yeah InHg4As1.11Br4.89 has an ML-estimated band-gap energy of 2.10 eV
BaLi$_2$Ta$_2$O$_7$ (room temperature) — ML-estimated band gap: 4.13 electron volts